Mg3Au (Pm-3m) by ML-r²SCAN → direction-averaged coefficient of linear thermal expansion (CLTE) at room temperature 18.4 10⁻⁶/K